ZnInSbTe in R3m
functional: ML-HSEsol
remark: without LO-TO splitting
highest-frequency Γ mode without LO–TO splitting: 197 cm-1

Co2NiIrGa4 in R-3m
functional: ML-r2SCAN
estimated E_gap: 0.00 eV

Ca4Mn7Sb2O19 in P3m1
functional: ML-r2SCAN+U
mh*: 4.9 mₑ

NbRu2(02-21) in P-3m1, #164
functional: ML-r2SCAN
work function Φ: 4.28 eV